Surrogate-model predictions

We ran ML-HSE06 hybrid DFT on Ag on In's site next to Be on In's site in bixbyite In2O3 (Ia-3) (remark: shallow levels aren't counted) and found that its acceptor ionization energy (0/1-) is 1.31 eV.

When Mg on Hf's site next to interstitial vanadium (V, which isn't a vacancy) in monoclinic HfO2 (P21/c) is calculated with ML-estimated HSE06 hybrid DFT (remark: shallow levels aren't counted), the trap level E_t − E_v (1-/2-) is 4.69 eV.

When a complex of interstitial H and substitutional Fe on the Si site in beta-N4Si3 is calculated with estimated HSE06 hybrid DFT (remark: shallow levels aren't counted), the trap depth E_c − E_t (1-/3-) is 1.13 eV.

We ran ML-HSE06 hybrid DFT on a complex of interstitial vanadium and substitutional Ag in Si and found that its association energy for Ag_Si^1- + vanadium_i^0 -> (Ag_Si–vanadium_i)^1- (> 0 is attractive) is 1.91 eV.

We ran ML-estimated HSE06 hybrid DFT on a complex of substitutional Mg on the Si site and substitutional Bi on the Si site in 4H-CSi (remark: shallow levels aren't counted) and found that its acceptor ionization energy (0/1-) is 0.75 eV.

We ran surrogate HSE06 hybrid DFT on La on Ti's site next to Li on Ti's site in anatase TiO2 (I41/amd) and found that its association energy for neutral defects (> 0 is attractive) is 1.02 eV.

When a complex of interstitial Li and a N vacancy defect in GaN is calculated with surrogate HSE06 hybrid DFT, the association energy for Fermi level at the valence band maximum (> 0 is attractive) is -1.05 eV.

When diffusion of C-site As via C vacancies in diamond-cubic C (Fd-3m) (q=-2) is calculated with ML-estimated r2SCAN meta-GGA, the migration barrier is 7.64 eV.

We ran estimated HSE06 hybrid DFT on a complex of interstitial C and substitutional N on the O site in C-type O3Y2 (remark: shallow levels aren't counted) and found that its trap level E_t − E_v (5+/3+) is 0.29 eV.

When Sn_i diffusion in bixbyite O3Sc2 (Ia-3) (q=+2) is calculated with ML-predicted r2SCAN meta-GGA, the migration barrier is 1.64 eV.

We ran ML-predicted HSE06 hybrid DFT on La on Ga's site next to S on O's site in β-Ga2O3 (C2/m) (remark: shallow levels aren't counted) and found that its trap level E_t − E_v (4+/2+) is 1.28 eV.

When a complex of substitutional Mn on the Ti site and substitutional La on the Sr site in tetragonal O3SrTi is calculated with surrogate HSE06 hybrid DFT, the association energy for Fermi level in the middle of the gap (> 0 is attractive) is 0.01 eV.